{"formula": "LaYMg4B3Os9", "sg": "R-3m", "xc": "ML-GGA-PBEsol", "bulk modulus B0 [GPa]": 190}
{"formula": "CaY14ZrON15", "sg": "Pmma", "xc": "ML-r2SCAN+rVV10", "bulk modulus B0 [GPa]": 174}
{"formula": "gamma-brass Rh2Zn11", "xc": "ML-r²SCAN", "bulk modulus B0 [GPa]": 123}
{"formula": "Mg2Ti3O8", "sg": "P-1", "xc": "ML-r²SCAN", "bulk modulus B0 [GPa]": 148}
{"formula": "AsZn", "sg": "P-6m2", "xc": "ML-GGA-PBEsol", "bulk modulus B0 [GPa]": 74}
{"formula": "Li3Y2SiNi2", "sg": "P-4m2", "xc": "ML-r²SCAN", "bulk modulus B0 [GPa]": 64}
{"formula": "La2Sc6MnNb2Zn8", "sg": "I4/mmm", "xc": "ML-r2SCAN+rVV10", "bulk modulus B0 [GPa]": 79}
{"formula": "NbOsTe3Sc", "sg": "C2/m", "xc": "ML-r2SCAN+rVV10", "bulk modulus B0 [GPa]": 71}